The following values are all machine-learning estimates of the named functional's results, rather than calculations or measurements. Some random noise has been added.

This section concerns a defect pair in rutile SnO2 with the S_O substitutional defect next to Cl occupying one O site, whose pair binding energy (energy of the isolated neutral defects minus that of the neutral pair) in ML-HSE06 is about 0.0 eV.
If you need the total binding energy (energy released on assembling the neutral cluster from isolated neutral defects) for the vacancy-dopant cluster C2P2V in silicon, ML-HSE06 gives 4.9 eV.
We consider Ir(111) deposited over Mn impurities at 2.5e14 cm⁻² on corundum-type In2O3(0001) (remark: not checked against measurements), for which the ML-r2SCAN relaxed work of adhesion is 2.28 J/m².
What does ML-HSE06 give for the incremental interstitial binding energy of interstitial vanadium trapped by a complex of one vacancy and two In on adjoining lattice sites in Ge (remark: all defects neutral)? about 2.0 eV.
